Values estimated by a neural network

According to ML-r²SCAN, monoclinic MgNa4TeO6 in #5 has an effective mass of holes of 10.9 m_0.
According to ML-r2SCAN+rVV10, orthorhombic PtCs2Br3Cl in #38 has an effective mass of holes of 8.8 m_0.
At the ML-r2SCAN+rVV10 level, PbInSeI in R3m shows an effective mass of holes of 0.207 m_0.
According to ML-r2SCAN+rVV10, Cd(ReO3)2·4H2O in Fdd2 has an effective mass of holes of 13.9 m_0.
According to ML-r2SCAN+rVV10, Sb2SiSe5 in P21/c has an effective mass of holes of 1.30 m_0.
At the ML-r2SCAN+U level, triclinic Ni2V3WP6O24 in #1 shows an effective mass of holes of 22.4 m_0.
At the ML-r2SCAN+U level, monoclinic SnMn5O12 in #12 shows an effective mass of holes of 4.8 m_0.
According to ML-r²SCAN, tetragonal Ba2RbSiO4F in #140 has an effective mass of holes of 2.64 m_0.
At the ML-r2SCAN+U level, monoclinic Rh3Co3FeCa9O19 in #15 shows an effective mass of holes of 7.2 m_0.
According to ML-r2SCAN+rVV10, orthorhombic NbAgCs2Te4 in #70 has an effective mass of holes of 1.05 m_0.
According to ML-r²SCAN, hexagonal yttrium fluoroselenide (YSeF) in #194 has an effective mass of holes of 0.74 m_0.
According to ML-r²SCAN, Ba3MgU2Ag4S12 in P4212 has an effective mass of holes of 1.21 m_0.